Q: What does ML-r2SCAN meta-GGA give for Ni–Hf–Mo amorphous alloy (77 at.% Ni, 12 at.% Hf and 11 at.% Mo) (remark: a learned potential made the glass)?
A: The formation energy per atom (E_form) is -0.08 eV per atom.

Task: estimate the ML-r2SCAN+rVV10 result for the Ta-terminated Ta₂AlC(0001)–Cu(001) interface (remark: this method failed a lab check).
Answer: work of separation 4.46 J m⁻²

Task: estimate the ML-r2SCAN meta-GGA result for Li₈Te₂O₉ (P1̄, triclinic) (remark: without LO-TO splitting).
Answer: top zone-centre optical mode 756 cm-1

Q: What does ML-r2SCAN with HSE06 band edges give for Ni on Sc's site in Sc2Se3 (C2/m) (in the growth that favours it most) (remark: further charges may be stable)?
A: The midgap formation energy is 0.85 eV.

Task: estimate the ML-r2SCAN meta-GGA result for Tm₂CrSiS₂O (011̄8) (R3̄m, rhombohedral).
Answer: surface formation energy 0.87 J m⁻²

Q: What does ML-r2SCAN meta-GGA give for a-SiScOx (Si:Sc = 83:17) (remark: a learned potential made the glass)?
A: The formation energy per atom (ΔEf) is -3.02 eV per atom.

Task: estimate the ML-r2SCAN meta-GGA result for HfIr₅Sb₂ (001) (I4/mmm, tetragonal).
Answer: surface formation energy 0.10 J m⁻²

Q: What does ML-r2SCAN+rVV10 give for a-Zr₀.₃₇Ba₀.₃₇Ti₀.₁₆Al₀.₁Ox (remark: a learned potential made the glass)?
A: The mass density (ρ) is 4.91 g cm⁻³.

Task: estimate the ML-r2SCAN+rVV10 result for Hf3SbIn6Se2 (Imm2).
Answer: predicted band gap 0.00 eV

Q: What does ML-r2SCAN meta-GGA give for a Ti₃Os/amorphous Al₂O₃ stack (remark: a learned potential made the glass)?
A: The unrelaxed work of adhesion is 3.56 J m⁻².

Task: estimate the ML-r2SCAN+rVV10 result for Sr₃Sb₂O (Pbam, orthorhombic) (remark: without LO-TO splitting).
Answer: top zone-centre optical mode 360 cm-1

Q: What does ML-r2SCAN+rVV10 give for a-Hf₀.₄₂Ti₀.₃₂Y₀.₂₆Ox (remark: a learned potential made the glass)?
A: The elastic modulus is 131 GPa.